Estimated by a model fitted to DFT

Compound & Space group & System & Method & Remark & Result \\
\hline
zinc-blende GaP & - & Co_int(0) & estimated r2SCAN & - & energy barrier for diffusion (excluding formation) 0.39 eV \\
β-Si3N4 & - & Fe in place of one Si atom next to a vacancy on the Si site & ML-predicted HSE06 & shallow levels aren't counted & energy of the -2/-3 transition above the valence band top 2.45 eV \\
β-Ga2O3 & - & interstitial Ta atom carrying total charge +2 & ML-predicted HSE06 & - & energy barrier for diffusion (excluding formation) 1.58 eV \\
anatase TiO2 & - & substitutional Ta on the Ti site and a single Al atom replacing Ti on neighbouring sites & ML-estimated HSE06 & shallow levels aren't counted & +2/+1 thermodynamic level (from VBM) 0.57 eV \\
cubic Sc2O3 & Ia-3 & complex of the C_i defect and Hf on the Sc sublattice at nearest-neighbour separation & ML-predicted HSE06 & - & binding energy for all-neutral constituents 1.99 eV \\
AlN & - & complex formed by a vanadium interstitial defect and aluminum-site boron & estimated DFT-HSE06 & shallow levels aren't counted & charge-state transition level (+/2+) referenced to the VBM 2.71 eV \\
monoclinic HfO2 & P21/c & nearest-neighbor pair of a vacant Hf site and Cu replacing a Hf atom & surrogate HSE06 & - & complex binding energy, Cu_Hf(-2) + v_Hf(-2) → Cu_Hf–v_Hf(-4) 0.7 eV \\
silicon & - & complex of substitutional Ag on the Si sublattice and C at a Si site & ML-estimated HSE06 & shallow levels aren't counted & 0/-1 charge-state transition energy above the VBM 0.65 eV \\